Surrogate-model predictions

Within ML-estimated HSE06 hybrid DFT, Be on Hf's site next to interstitial C in HfO2 [Pca21] is found to have a binding energy E_b for Be(Hf) (q = -2) + C(i) (q = 0) ⇌ (Be(Hf)-C(i)) (q = -2) (positive means attraction) of 1.58 eV.